Predictions of a model fitted to DFT for materials that may not exist.

With ML-r2SCAN+rVV10, we obtain for a (10-14)-oriented rhombohedral KScTe2 surface (space group R-3m, #166) an IP of 4.62 eV.
Calculations on tetragonal LiMg10SiY2 (space group P4/nmm, #129) with ML-r2SCAN yield a bulk modulus K of 42.5 GPa.
With ML-r2SCAN with HSE06 band edges, we obtain for the interface between ScIr and InGaP2(001) (remark: this method failed a lab check) a φ_Bn of 0.62 eV.
Calculations on interstitial O (O_i) in orthorhombic GeHfNa2O5 (space group Cmc21, #36) with ML-r2SCAN+rVV10 with HSE06 band edges (remark: further charges may be stable) yield a (+/0) defect level above the top of the valence band of 1.23 eV.
With ML-r2SCAN, we obtain for a neutral Mg vacancy in Ba4MgAu5 (space group P21/m) (Mg-rich) a defect formation enthalpy ΔH_f of 1.02 eV.
Calculations on In0.1875Al0.8125As0.75P0.25/In0.25Ga0.75P on GaAs(001) with ML-HSE06 + SOC (remark: this method failed a lab check) yield a CBM of In0.25Ga0.75P relative to In0.1875Al0.8125As0.75P0.25 of 0.11 eV.
With ML-r2SCAN+rVV10 with HSE06 band edges, we obtain for the Pnma TlAgTe(001)/Fd-3m Ge(100) heterojunction a VBM of TlAgTe relative to Ge of -0.55 eV.
With ML-HSE06 + SOC, we obtain for the interface of InGaAs (In fraction 0.5) with InAsP (P fraction 0.1875), pseudomorphic on In0.375Al0.625As(001) (remark: this method failed a lab check) a CBM of InAs0.8125P0.1875 relative to In0.5Ga0.5As of -0.12 eV.
Calculations on tetragonal Cl2CsF2Sc (space group P4/mmm, #123) with ML-r2SCAN yield an optical dielectric constant of 2.63.
With ML-r2SCAN+rVV10, we obtain for glassy As46Sb6Se34Sn14 (remark: a learned potential made the glass) a mass density of 5.12 g/cc.
With ML-r2SCAN, we obtain for (Tl,Na)O_x-inserted amorphous SiO2/HfO2 (inserted cations: 75% Tl, 25% Na) (remark: a learned potential made the glass; this method failed a lab check; the HfO2 is largely crystalline) a threshold voltage shift of -1.295 V.
Calculations on monoclinic Ag2S5SiZn2 (space group C2, #5) with ML-G0W0 with spin-orbit coupling yield an estimated VBM–CBM gap of 2.95 eV.
With ML-r2SCAN, we obtain for orthorhombic InPd10SbSe6 (space group Immm, #71) a ΔH_f of -0.37 eV/atom.
Calculations on a Fe-on-Mg substitution (Fe_Mg) in orthorhombic BrMg2N (space group Pna21, #33) with an ML model of the study of a defect (r2SCAN, against HSE06's band edges, with one trapped carrier's self-interaction removed) (remark: further charges may be stable) yield an E_f(defect) at E_F = (E_V + E_C)/2 for the most favorable chemical potentials of 1.11 eV.
Calculations on monoclinic Br4O4SeZn3 (space group P2/c, #13) with ML-r2SCAN+rVV10 yield a bulk modulus K of 25.7 GPa.
Calculations on P-3m1 Mg3Sb2(10-11) on P63/mmc Zr2N2S(0001) with ML-r2SCAN+rVV10 with HSE06 band edges yield a VBM of Mg3Sb2 relative to Zr2N2S of 1.49 eV.
With ML-r2SCAN, we obtain for the (Ga_W + W_Ga) defect complex in tetragonal Ga2PW5 (space group I4/mcm, #140) (charge: 0) an E_f (close antisite pair) of 1.32 eV.
With ML-r2SCAN+rVV10 with HSE06 band edges, we obtain for V(110) on In2O3(11−20) (corundum structure) a φ_Bn of -0.72 eV.
With ML-r2SCAN, we obtain for the interface between BeSn and SiO2 (remark: a learned potential made the glass; this method failed a lab check) an eWF of 4.07 eV.
Calculations on single-layer MoSi2N4 on a Pb(110) electrode with ML-r2SCAN+rVV10 yield a work of separation without relaxation of 0.29 J/m2.
Calculations on a (1 0 0)-oriented cubic CaIr3 surface (space group Pm-3m, #221) with ML-r2SCAN yield an electron work function of 3.89 eV.
Calculations on orthorhombic La3Nb (space group Cmcm, #63) with ML-r2SCAN yield a plasma frequency ω_p of 2.64 eV.
Calculations on monoclinic yttrium tantalate (space group P2/c, #13) with ML-r2SCAN+rVV10 yield a bulk modulus K of 169 GPa.
Calculations on an isolated Al solute atom in hexagonal zirconium (space group P63/mmc, #194) with ML-r2SCAN yield a solution energy E_sol (elemental solute reference) of -0.83 eV.